Compound & Symmetry & Method & Remark & Result \\
\hline
tetragonal ZnCu7Ca2 & P-4m2 & ML-r2SCAN meta-GGA & - & bulk modulus 83 GPa \\
monoclinic VRaTlS4 & P2_1/m & ML-r2SCAN and r2SCAN+rVV10 & - & ε(0) 14 \\
C2/c Ba2ZnO3 (001) with a Cmcm TaB (111) overlayer, coincidence cell 2 & - & ML-r2SCAN+rVV10 & this method failed a lab check & W_sep 1.7 J m⁻² \\
triclinic BaMg2Au2O6 & P-1 & ML-r2SCAN meta-GGA & - & ε(0) 10 \\
melt-quenched amorphous Hf0.52Ti0.48O1.33N0.44 & - & ML-r2SCAN meta-GGA & a learned potential made the glass & static relative permittivity 27 \\
trigonal Ga2Mg2Ca3Sb4 (0001) & P-3m1 & ML-r2SCAN meta-GGA & - & surface energy γ 0.4 J m⁻² \\
SrHf0.75Ti0.25O3/Ba0.5Pb0.5ZrO3 heterostructure (substrate: SrTiO3(001)) & - & an ML model of a dielectric-dependent hybrid+SOC & this method failed a lab check & valence band discontinuity ΔE_v (positive if higher in the first layer) -1.0 eV \\
monoclinic SnAl2O5 & C2/c & ML-r2SCAN+U, with HSE06's ε∞ & - & ε(0) 11 \\